Machine-learning estimates, not calculations

Q: What does ML-r²SCAN+rVV10 give for P63/mmc Ta2GaC(0001) on Imma BaAg2(011)?
A: The work of separation is 2.1 J/m².

Q: What does ML-r²SCAN+rVV10 give for PtSi (210) with a TiN (001) overlayer (remark: this method has passed no lab check, and failed one on pairs that react)?
A: The work of separation is 1.6 J/m².

Task: estimate the ML-r²SCAN+rVV10 result for the tetragonal K<sub>2</sub>PdCl<sub>4</sub> (001)/orthorhombic CdUO<sub>4</sub> (010) interface.
Answer: work of separation 0.2 J/m²

Q: What does ML-r²SCAN+rVV10 give for the orthorhombic Ru<sub>5</sub>Si<sub>3</sub> (010)/orthorhombic Y<sub>3</sub>Ge<sub>4</sub> (001) interface?
A: The work of separation is 3.2 J/m².

Task: estimate the ML-r²SCAN+rVV10 result for the monoclinic CuAl (001)/orthorhombic As<sub>2</sub>O<sub>5</sub> (100) interface (remark: this method failed a lab check: work of separation).
Answer: work of separation 3.1 J/m²

Task: estimate the ML-r²SCAN+rVV10 result for NiSi<sub>2</sub> (111) with an Ir (111) overlayer (remark: this method has passed no lab check, and failed one on pairs that react).
Answer: work of separation 4.3 J/m²

Q: What does ML-r²SCAN+rVV10 give for the tetragonal SnF<sub>4</sub> (001)/trigonal La<sub>2</sub>O<sub>3</sub> (0001) interface?
A: The work of separation is 0.3 J/m².

Task: estimate the ML-r²SCAN+rVV10 result for the cubic Pd (111)/cubic Cu<sub>3</sub>VS<sub>4</sub> (100) interface (remark: this method failed a lab check: work of separation).
Answer: work of separation 1.6 J/m²

Q: What does ML-r²SCAN+rVV10 give for P63/mmc Dy(0001) on Fm-3m CoSi2(111)?
A: The work of separation is 3.9 J/m².

Task: estimate the ML-r²SCAN+rVV10 result for the tetragonal TaRu (110)/cubic Rh (111) interface.
Answer: work of separation 5.8 J/m²

Q: What does ML-r²SCAN+rVV10 give for Mo-terminated Mo<sub>2</sub>B (001) with a Cu<sub>3</sub>Au (111) overlayer (remark: this method has passed no lab check, and failed one on pairs that react)?
A: The work of separation is 3.9 J/m².

Q: What does ML-r²SCAN+rVV10 give for R-3m SrCN2(01-12) on R-3m KErS2(10-14)?
A: The work of separation is 0.7 J/m².

Q: What does ML-r²SCAN+rVV10 give for Fm-3m PtIn2(110) on Pnma YScO3(001) (remark: this method failed a lab check: work of separation)?
A: The work of separation is 1.2 J/m².

Task: estimate the ML-r²SCAN+rVV10 result for the cubic Ni (100)/cubic Ac (111) interface.
Answer: work of separation 3.3 J/m²

Q: What does ML-r²SCAN+rVV10 give for the orthorhombic Hf<sub>3</sub>AlN (001)/cubic SrZrO<sub>3</sub> (110) interface (remark: this method failed a lab check: work of separation)?
A: The work of separation is 2 J/m².

Task: estimate the ML-r²SCAN+rVV10 result for the tetragonal TaMoN (001)/tetragonal Ti<sub>5</sub>Te<sub>4</sub> (110) interface.
Answer: work of separation 0.9 J/m²